formula  symmetry  method  estimated band gap [eV]
germanium carbide  F4̄3m, cubic  an ML model of an optimally tuned hybrid  2.63
ZnBe₂S₃  Fdd2, orthorhombic  ML-hybrid DFT (HSE06)  4.16